Crystal  Space group  Theory  G [GPa]
NiSbTi  Pnma  ML-r2SCAN  49
Ba₂Ge₃O₈  P2₁/c  ML-r2SCAN  23.5
Au₂Mg₃Zn₂  Cmmm  ML-r2SCAN  29.7
Ba5Ta2In2Ga2Te8Se9  P4/nbm  ML-r2SCAN+rVV10  16.5
Ag₃Pd₄Zn  R3̄m  ML-r2SCAN  43.4
CsO₁₁Pd₂Rh₂Sr₅  Cmc2₁  ML-r2SCAN  44.0
AsCaRh₂Si  Cmcm  ML-r2SCAN  59
Ba₄Cr₂Fe₂O₅S₅  P2₁/c  ML-r2SCAN+U  34.1
AuGa₂GeNiPt₂Zn₃  P4/nmm  ML-r2SCAN  26.9
KReO₄ (potassium perrhenate)  Pnma  ML-r2SCAN  9.1
GeP₂Sr₅  C2  ML-r2SCAN+rVV10  20.7
In₂Y  P6/mmm  ML-r2SCAN  33.1